compound; functional; remark; WF_eff [eV]
a-HfO2 with a crystalline Hf3Al metal gate; ML-r2SCAN; "a learned potential made the glass; this method failed a lab check"; 3.56
a-HfSiO4 with an AgPd metal gate, with 2 interfacial O atoms per nm²; ML-r2SCAN; "a learned potential made the glass; this method failed a lab check"; 5.45
W3Sr on amorphous Al2O3; ML-r2SCAN; "a learned potential made the glass; this method failed a lab check"; 3.28
crystalline ReRu on amorphous Al2O3 with 7 O/nm² between them; ML-r2SCAN; "a learned potential made the glass; this method failed a lab check"; 5.82
a-Al2O3 with a SiLa metal gate; ML-r2SCAN; "a learned potential made the glass; this method failed a lab check"; 3.36
crystalline Pt3Ti on amorphous SiO2; ML-r2SCAN; "a learned potential made the glass; this method failed a lab check"; 4.71
a-Al2O3 with a GaW metal gate, with 4.5 interfacial O atoms per nm²; ML-r2SCAN; "a learned potential made the glass; this method failed a lab check"; 4.66
a-Al2O3 with a crystalline TaZrC2 metal gate, with 4.5 interfacial O atoms per nm²; ML-r2SCAN; "a learned potential made the glass; this method failed a lab check"; 3.79
a-Al2O3 with a crystalline Ti3ScN4 metal gate; ML-r2SCAN; "a learned potential made the glass; this method failed a lab check"; 3.36
largely disordered CrHf on amorphous Al2O3; ML-r2SCAN; "a learned potential made the glass; this method failed a lab check"; 3.53
a-SiO2 with a Sr3Pt metal gate; ML-r2SCAN; "a learned potential made the glass; this method failed a lab check"; 2.85
a-ZrO2 with an Os3Al metal gate; ML-r2SCAN; "a learned potential made the glass; this method failed a lab check"; 4.19
largely disordered SnBa on amorphous HfO2; ML-r2SCAN; "a learned potential made the glass; this method failed a lab check"; 3.31
a-HfO2 with an OsW metal gate; ML-r2SCAN; "a learned potential made the glass; this method failed a lab check"; 4.10
a-HfSiO4 with an Ir3Rh metal gate; ML-r2SCAN; "a learned potential made the glass; this method failed a lab check"; 5.07
a-Al2O3 with a crystalline Mo3TiN4 metal gate; ML-r2SCAN; "a learned potential made the glass; this method failed a lab check"; 3.62
Ag3Cr on amorphous HfO2 with 7 O/nm² between them; ML-r2SCAN; "a learned potential made the glass; this method failed a lab check"; 5.27
a-HfSiO4 with a crystalline NbTaC2 metal gate, with 4.5 interfacial O atoms per nm²; ML-r2SCAN; "a learned potential made the glass; this method failed a lab check"; 4.21
a-Al2O3 with a Fe3Ta metal gate; ML-r2SCAN; "a learned potential made the glass; this method failed a lab check"; 4.11
a-Al2O3 with a W3Ga metal gate, with 4.5 interfacial O atoms per nm²; ML-r2SCAN; "a learned potential made the glass; this method failed a lab check"; 4.65
a-HfSiO4 with a Rh3Ir metal gate, with 2 interfacial O atoms per nm²; ML-r2SCAN; "a learned potential made the glass; this method failed a lab check"; 5.36
Pt3Nb on amorphous SiO2; ML-r2SCAN; "a learned potential made the glass; this method failed a lab check"; 4.73
a-Al2O3 with a V3Si metal gate; ML-r2SCAN; "a learned potential made the glass; this method failed a lab check"; 3.97
a-Al2O3 with a HfPd metal gate; ML-r2SCAN; "a learned potential made the glass; this method failed a lab check"; 3.89
a-Al2O3 with a crystalline MoTaN2 metal gate; ML-r2SCAN; "a learned potential made the glass; this method failed a lab check"; 4.86
a-Al2O3 with an Ir3V metal gate; ML-r2SCAN; "a learned potential made the glass; this method failed a lab check"; 4.76
a-ZrO2 with a crystalline W3YN4 metal gate; ML-r2SCAN; "a learned potential made the glass; this method failed a lab check"; 3.80
a-HfSiO4 with a crystalline TaN metal gate; ML-r2SCAN; "a learned potential made the glass; this method failed a lab check"; 4.97
Sn3Sc on amorphous Al2O3; ML-r2SCAN; "a learned potential made the glass; this method failed a lab check"; 3.86
a-Al2O3 with a largely disordered Hf3Ru metal gate; ML-r2SCAN; "a learned potential made the glass; this method failed a lab check"; 3.66
a-ZrO2 with a CrHf metal gate; ML-r2SCAN; "a learned potential made the glass; this method failed a lab check"; 3.72
a-HfO2 with an InNi metal gate; ML-r2SCAN; "a learned potential made the glass; this method failed a lab check"; 4.01